Calculated results with some random noise added

| compound | symmetry | system | method | remark | result |
|---|---|---|---|---|---|
| cubic Sc2O3 | - | Zr_Sc-Va_Sc | approximate DFT-HSE06 | the host may rearrange around Zr_Sc–v_Sc(+1) | E_b for (Zr_Sc–Va_Sc)[+] from Zr_Sc[+] + Va_Sc[0] (isolated defects minus complex) 0.15 eV |
| 4H-SiC | - | O_C-Va_C | approximate DFT-HSE06 | - | E_b for (O_C–Va_C)[4+] from O_C[2+] + Va_C[2+] (isolated defects minus complex) -1.65 eV |
| diamond-cubic Ge | Fd-3m | Bi on Ge's site next to S on Ge's site | approximate DFT-HSE06 | - | (+/-) transition level above the valence band 0.81 eV |
| hexagonal GaN | - | Li_Ga-S_N | approximate DFT-HSE06 | - | (+/0) donor level above the valence band -0.12 eV |
| NiSi2 | Fm-3m, no. 225 | diffusion of Ni-site Ta via Ni vacancies, fluorite-type | approximate DFT-r2SCAN | In r2SCAN the search met a form with two or more host atoms on other elements' sites, 1.7 eV under the path's top | 3D migration barrier 2.98 eV |
| monoclinic HfO2 | P21/c, no. 14 | Lu_Hf-Y_Hf | approximate DFT-HSE06 | the host may rearrange around Lu_Hf–Y_Hf(+2); the host may rearrange around Y_Hf(+1) | E_b for (Lu_Hf–Y_Hf)[2+] from Lu_Hf[+] + Y_Hf[+] (isolated defects minus complex) 1.02 eV |
| Al2O3 | C2/m, no. 12 | interstitial P (P_i) diffusion, θ-phase, q = +5 | approximate DFT-r2SCAN | r2SCAN's barrier changed by +0.41 eV from the smaller supercell to the larger, so it may not be converged in the cell's size; In r2SCAN a form with the displaced host atom further from the guest, or the host further rearranged, lies up to 0.6 eV below the lowest compact form | migration energy (E_m) parallel to [0 1 0] 3.21 eV |
| wurtzite BeO | P63mc | B on Be's site next to Li on Be's site | approximate DFT-HSE06 | B_Be–Li_Be(-6) can rearrange into a lower defect; some electrons of B_Be–Li_Be(-6) may be the host's own; B_Be–Li_Be(-6) may not be converged; B_Be(-4) can rearrange into a lower defect; B_Be(-4) may not be converged | E_b for E_F at the CBM (isolated defects minus complex) -2.14 eV |
| beta-Si3N4 | P63/m | Ge on Si's site next to a vacancy of N | approximate DFT-HSE06 | - | (+/0) donor level below the conduction band 3.05 eV |
| zinc-blende GaAs | F-43m, no. 216 | S_As-Zn_Ga | approximate DFT-HSE06 | - | E_b for E_F at midgap (isolated defects minus complex) 0.5 eV |
| HfZrO4 | Pc | F on O's site next to Y on Hf's site, an ordered alloy | approximate DFT-HSE06 | - | E_b for (F_O–Y_Hf)[2-] from F_O[-] + Y_Hf[-] (isolated defects minus complex) 0.78 eV |
| rock-salt MgO | - | Na_Mg-Na_Mg | approximate DFT-HSE06 | - | E_b for E_F at the VBM (isolated defects minus complex) 0.13 eV |
| wurtzite AlN | P63mc | Mg on Al's site next to Zn on Al's site | approximate DFT-HSE06 | - | (-/2-) double acceptor level above the valence band 1.85 eV |
| zinc-blende SiGe | - | Sn_Ge-Va_Si, alloy in an ordered configuration | approximate DFT-HSE06 | - | (+/0) donor level above the valence band 0 eV |
| GaSb | F-43m, no. 216 | diffusion of Ga-site Hf via Ga vacancies, zinc-blende, q = -2 | approximate DFT-r2SCAN | At the lowest form or the saddle a carrier is only weakly bound, and spreads over much of the supercell | 3D migration barrier 1.98 eV |
| baddeleyite (ZrO2) | - | Hf_Zr-Ta_Zr | approximate DFT-HSE06 | - | E_b for (Hf_Zr–Ta_Zr)[0] from Hf_Zr[0] + Ta_Zr[0] (isolated defects minus complex) 0.25 eV |